These calculated values have been blurred a little, so none is exact

α-Al2O3, Ga atom occupying an Al site next to a Ti atom occupying an Al site | approximate HSE06 | +1/0 charge-state transition energy above the VBM 4.2 eV
wurtzite AlN (P63mc), Hf replacing an Al atom paired with a Ti atom occupying an Al site | approximate HSE06 (remark: at or just beyond a band edge in HSE06) | transition level above valence band (-1/-2) 5.46 eV
4H-SiC, missing silicon atom | approximate HSE06 (remark: v_Si can rearrange into a lower defect) | -2/-3 level relative to the VBM 2.78 eV
zinc-blende InP, C-on-P substitution in the first coordination shell of one Cd atom in place of a host In atom | approximate HSE06 (remark: C_P–Cd_In can rearrange into a lower defect) | ε(-1/-2) − E_V 0.46 eV